ML estimates for materials that may not exist (not first-principles results)

At the ML-r2SCAN+rVV10 with HSE06 band edges level, RhSi (100) (P2_13) on Zn2V2O7 (111) (C2/m) (remark: this method failed a lab check) shows an electron Schottky barrier of 0.4 eV.